Estimates for ideal, clean interfaces

surrogate r2SCAN+rVV10 run on BaAgSb(0001)/Ho₂O₂Se(0001) interface finished: work of separation = 0.35 J/m²
surrogate r2SCAN+rVV10 run on P63/mmc Ti3SiC2(0001) on P-3m1 CaZn2As2(0001) (remark: this method failed a lab check: work of separation) finished: work of separation = 2.78 J/m²
surrogate r2SCAN+rVV10 run on tungsten(110) bonded to titanium monosilicide (001) (remark: this method has passed no lab check, and failed one on pairs that react) finished: work of separation = 3.98 J/m²
surrogate r2SCAN+rVV10 run on tetragonal zirconia(001)/cubic boron nitride (100) interface finished: work of separation = 4.43 J/m²
surrogate r2SCAN+rVV10 run on P63/mmc Ti3Al(10-10) on Pm-3m LaPd3(100) finished: work of separation = 4.34 J/m²
surrogate r2SCAN+rVV10 run on BaAgP(101̄0)/zinc diselenide (100) interface finished: work of separation = 0.87 J/m²
surrogate r2SCAN+rVV10 run on Fm-3m HfN(100) on P4/nmm TmOI(001) (remark: this method failed a lab check: work of separation) finished: work of separation = 0.83 J/m²
surrogate r2SCAN+rVV10 run on Fm-3m Pt(100) on Pm-3m TiRu(100) finished: work of separation = 6.47 J/m²
surrogate r2SCAN+rVV10 run on platinum(110)/zirconium oxysulfide (110) interface (remark: this method failed a lab check: work of separation) finished: work of separation = 2.03 J/m²
surrogate r2SCAN+rVV10 run on Pt₂Ge₃(100)/praseodymium oxyiodide (001) interface (remark: this method failed a lab check: work of separation) finished: work of separation = 0.37 J/m²
surrogate r2SCAN+rVV10 run on osmium(0001) bonded to dinickel silicide (100) (remark: this method has passed no lab check, and failed one on pairs that react) finished: work of separation = 4.42 J/m²
surrogate r2SCAN+rVV10 run on platinum manganese (101)/tin(100) interface finished: work of separation = 2.2 J/m²
surrogate r2SCAN+rVV10 run on P6/mmm TiB2(10-12) on Pnma BiCuS2(001) (remark: this method failed a lab check: work of separation) finished: work of separation = 3.01 J/m²
surrogate r2SCAN+rVV10 run on Fd-3m LaRh2(111) on Im-3m W(111) finished: work of separation = 3.91 J/m²
surrogate r2SCAN+rVV10 run on CoPt(101)/pentavanadium trisilicide (101) interface finished: work of separation = 4.4 J/m²
surrogate r2SCAN+rVV10 run on Cmcm AgCuS(100) on F-43m AlP(111)A finished: work of separation = 1.17 J/m²
surrogate r2SCAN+rVV10 run on zirconium nitride (100)/TiTc(100) interface finished: work of separation = 5.76 J/m²
surrogate r2SCAN+rVV10 run on hafnium diboride (101̄1)/indium bismuthide (001) interface finished: work of separation = 1.08 J/m²
surrogate r2SCAN+rVV10 run on I-4 Zr3Te(100) on Fm-3m Ir(100) finished: work of separation = 4.95 J/m²
surrogate r2SCAN+rVV10 run on P63/mmc Pm(0001) on Im-3m W(110) finished: work of separation = 3.41 J/m²
surrogate r2SCAN+rVV10 run on Ti₂AlN(0001)/tantalum triselenide (101̄) interface finished: work of separation = 2.62 J/m²
surrogate r2SCAN+rVV10 run on ScPt₃(110)/barium oxide (100) interface (remark: this method failed a lab check: work of separation) finished: work of separation = 1.79 J/m²
surrogate r2SCAN+rVV10 run on P-6m2 NbN(10-12) on Fm-3m CaSe(100) (remark: this method failed a lab check: work of separation) finished: work of separation = 1.84 J/m²
surrogate r2SCAN+rVV10 run on platinum(111)/zinc fluoride (100) interface (remark: this method failed a lab check: work of separation) finished: work of separation = 0.54 J/m²